* Ge(001) covered by RuZn₃: ML-DFT (r2SCAN) γ_int 0.88 J m⁻²
* H-terminated diamond(001) covered by Rh₂Ge: ML-DFT (r2SCAN) γ_int 1.60 J m⁻²
* GaP(001) covered by MoN: ML-DFT (r2SCAN) γ_int -2.08 J m⁻²
* CdZnTe₂(001) covered by NbC: ML-DFT (r2SCAN) γ_int 0.97 J m⁻²
* Ge(110) covered by HfPt₃: ML-DFT (r2SCAN) γ_int 0.92 J m⁻²
* AlN(101̄0) covered by Ni₂Si: ML-DFT (r2SCAN) γ_int 2.38 J m⁻²
* Zr3Cu4Si2 on H-terminated diamond(001): ML-DFT (r2SCAN) γ_int 1.98 J m⁻²
* N-terminated diamond(001) covered by Mo₃S₄: ML-DFT (r2SCAN) γ_int 3.39 J m⁻²
* InGaAs₂(001) covered by TiAl₃: ML-DFT (r2SCAN) γ_int 0.86 J m⁻²
* InP(110) covered by HfNi₂Ga: ML-DFT (r2SCAN) γ_int 0.34 J m⁻²
* CdS(0001) covered by ErPt₃: ML-DFT (r2SCAN) γ_int 0.23 J m⁻²
* GaAs(001) covered by Ta₅B₆: ML-DFT (r2SCAN) γ_int 1.79 J m⁻²
* InAlP₂(110) covered by PtAl₂: ML-DFT (r2SCAN) γ_int 0.91 J m⁻²
* BAs(110) covered by PdSb: ML-DFT (r2SCAN) γ_int 1.21 J m⁻²
* CdSe(101̄0) covered by IrGe: ML-DFT (r2SCAN) γ_int 1.08 J m⁻²
* InGaP₂(001) covered by Sn: ML-DFT (r2SCAN) γ_int 0.34 J m⁻²
* Si(111) covered by TaRu: ML-DFT (r2SCAN) γ_int -0.21 J m⁻²
* GaN(0001̄) covered by Ni₂Ge: ML-DFT (r2SCAN) γ_int 1.76 J m⁻²
* InAlP₂(001) covered by ScNi₅: ML-DFT (r2SCAN) γ_int -0.40 J m⁻²
* diamond(001) covered by RhBi: ML-DFT (r2SCAN) γ_int 4.39 J m⁻²
* AlGaAs₂(001) covered by V₃Pd: ML-DFT (r2SCAN) γ_int 0.66 J m⁻²
* CoGa on AlGaSb2(001): ML-DFT (r2SCAN) γ_int 0.75 J m⁻²
* TiAl on InGaAs2(110): ML-DFT (r2SCAN) γ_int 0.38 J m⁻²
* InGaP₂(110) covered by ScRh₃: ML-DFT (r2SCAN) γ_int -0.65 J m⁻²